Crystal & Space group & Theory & Remark & Result \\
\hline
glassy HfZrSrAlO$_{x}$ (Hf:Zr:Sr:Al = 30:29:22:19) & - & ML-r2SCAN+rVV10 & a learned potential made the glass & Young's modulus E 111 GPa \\
I in Cu at 850 K & - & ML-r2SCAN meta-GGA & - & free energy of solute segregation to grain boundaries -1.26 eV \\
MoWSeS$_{3}$ & P$\bar{3}$c1 & ML-GW (G0W0@r2SCAN) & - & predicted band gap 1.24 eV \\
Sr in Ag at 500 K & - & ML-r2SCAN meta-GGA & - & free energy of solute segregation to grain boundaries -0.94 eV \\